| Compound | Space group | Case | Theory | Remark | Result |
|---|---|---|---|---|---|
| Nb-Co-W compound NbCo₃W | C2/m | - | ML-r2SCAN | - | plasma frequency 2.55 eV |
| ordered Ge₀.₁₂₅Si₀.₈₇₅ | P4̄3m | Al-for-Ge substitution | ML-r²SCAN with HSE06 band edges | further charges may be stable | transition level above valence band (0/-1) 0.03 eV |
| Cu2HgSiSe4 | Pmn21 | S on Se's site | ML-HSE06 | further charges may be stable | transition level above valence band (+1/0) 0.01 eV |
| manganese telluride (Mn₃Te₄) | C2/m | - | ML-r2SCAN | without LO-TO splitting | top optical phonon 197 cm⁻¹ |
| barium silver gallium arsenide (Ba₂Ag₆GaAs) | R3̄m | - | ML-r2SCAN | - | shear modulus 16.1 GPa |
| monolayer ZrS₂/NiSi₂(110) | - | - | ML-r²SCAN+rVV10 | - | unrelaxed work of separation 0.39 J/m² |
| ErPt₃ deposited on Cd₂SeTe(110) | - | - | ML-r²SCAN with HSE06 band edges | this method failed a lab check; 4f levels left out | electron barrier -0.14 eV |
| SrHg(110)/ZrSe₃(001) interface | - | - | ML-r²SCAN+rVV10 with HSE06 band edges | this method failed a lab check | electron barrier 0.14 eV |